Calculated results with some random noise added

Compound, Symmetry, System, Method, Neutral binding energy [eV]
quartz (SiO2), P3221, nearest-neighbor pair of a N atom occupying an O site and a Hf_Si substitution, approximate HSE06, -0.27